Estimated by a model fitted to DFT

{"formula": "I4/mcm Zr2Ni(110) on Fd-3m Si(111)", "xc": "ML-predicted r²SCAN+rVV10", "remark": "this method failed a lab check: work of separation", "work of interfacial separation [J/m²]": 3.88}
{"formula": "Al3Sc (111) on VC (110)", "xc": "ML-predicted r²SCAN+rVV10", "remark": "this method has passed no lab check, and failed one on pairs that react", "work of separation (WoS) [J/m²]": 3.84}
{"formula": "Zr3O (11-23) deposited on ZnF2 (100)", "xc": "ML-predicted r²SCAN+rVV10", "remark": "this method failed a lab check: work of separation", "work of interfacial separation [J/m²]": 2.8}
{"formula": "HoS (100) deposited on Cu3TaSe4 (110)", "xc": "ML-predicted r²SCAN+rVV10", "remark": "this method failed a lab check: work of separation", "work of interfacial separation [J/m²]": 0.92}
{"formula": "Fd-3m Ge(111) on R-3m Sr3P2O8(01-12)", "xc": "ML-predicted r²SCAN+rVV10", "work of interfacial separation [J/m²]": 0.68}
{"formula": "WC (11-20) deposited on Cs2TeBr6 (111)", "xc": "ML-predicted r²SCAN+rVV10", "remark": "this method failed a lab check: work of separation", "work of interfacial separation [J/m²]": 1.09}
{"formula": "Au (001) on Mo5Si3 (101)", "xc": "ML-predicted r²SCAN+rVV10", "remark": "this method has passed no lab check, and failed one on pairs that react", "work of separation (WoS) [J/m²]": 2.92}
{"formula": "I4/mmm In(110) on I4/mcm Ta2Ni(110)", "xc": "ML-predicted r²SCAN+rVV10", "work of interfacial separation [J/m²]": 3.07}